Within ML-r²SCAN, trigonal AgZnInCl6 (space group P-31c, #163) is found to have an electron Frohlich coupling of 2.39.
Within ML-r²SCAN+rVV10 and r²SCAN, Ba3AlS4F (space group P63) is found to have an electron Frohlich coupling of 2.85.
Within ML-r²SCAN, trigonal Li2Mg2ZrZnF12 (space group P-31m, #162) is found to have an electron Frohlich coupling of 13.1.
Within ML-r²SCAN, monoclinic lithium molybdate(IV) (Li2MoO3) (space group P21/c, #14) is found to have an electron Frohlich coupling of 2.53.
KSnO(MnO4) (space group C2/c) was studied in ML-r²SCAN, where its electron Frohlich coupling equals 3.8.
tetragonal Zn2PtO4 (space group P4122, #91) was studied in ML-r²SCAN, where its electron Frohlich coupling equals 1.26.
Within ML-r²SCAN, trigonal Mg4P2O9 (space group P-3c1, #165) is found to have an electron Frohlich coupling of 1.97.
orthorhombic SrZn2Ti2O7 (space group Imm2, #44) was studied in ML-r²SCAN, where its electron Frohlich coupling equals 4.8.
Within ML-r²SCAN, MgHf2O2(PO4)2 (space group P21/c) is found to have an electron Frohlich coupling of 5.1.
Within ML-r²SCAN, trigonal rubidium scandium double tungstate (RbScW2O8) (space group P-3m1, #164) is found to have an electron Frohlich coupling of 4.4.
Within ML-r²SCAN+rVV10 and r²SCAN, tetragonal Li2GdAlNb20O32 (space group I-4, #82) is found to have an electron Frohlich coupling of 1.95.
monoclinic ScSe3 (space group P21/m, #11) was studied in ML-r²SCAN+rVV10 and r²SCAN, where its electron Frohlich coupling equals 0.59.